Task: estimate the ML-DFT (r2SCAN) result for Cr$_{2}$MnCo$_{5}$ in I4/mmm.
Answer: shear modulus 104 GPa

Task: estimate the ML-r2SCAN+rVV10 result for C$_{18}$Cl$_{15}$FO in Pc.
Answer: CBM effective mass 4.0 m_0

Task: estimate the ML-r2SCAN+rVV10 result for a Rh(001) coating on C54-structured TiSi$_{2}$(001) (remark: this method failed a lab check).
Answer: ideal work of separation (W$_{sep}$) 5.50 J/m²

Task: estimate the ML-r2SCAN+rVV10 with HSE06 band edges result for a β-Mg$_{2}$Si(110)/rhombohedral Al$_{2}$O$_{3}$(0001) stack.
Answer: valence band offset (Mg$_{2}$Si relative to Al$_{2}$O$_{3}$) 4.75 eV

Q: What does ML-DFT (r2SCAN) give for CoNi$_{2}$Sn$_{2}$S$_{2}$ in C2/m?
A: The shear modulus is 47.4 GPa.

Task: estimate the ML-DFT (r2SCAN) result for CdAsP in I2$_{1}$2$_{1}$2$_{1}$.
Answer: ΔH$_{f}$ -0.14 eV/atom

Task: estimate the ML-DFT (r2SCAN) result for V$_{2}$PtC in P$\bar{3}$.
Answer: predicted band gap 0.00 eV

Task: estimate the ML-hybrid DFT (HSE06) result for a BaLaSbO$_{5}$(10$\bar{2}$) slab in P$\bar{1}$ (from the bulk band edges).
Answer: IP 6.33 eV